Surrogate-model predictions

We ran ML-predicted r2SCAN+rVV10 on ThCl4(101) on an InSe(0001) (P6_3/mmc) substrate and found that its ideal work of separation is 0.17 J/m^2.

We ran ML-predicted r2SCAN+rVV10 on HfB12(110) on a ThRh3(110) substrate and found that its ideal work of separation is 5.72 J/m^2.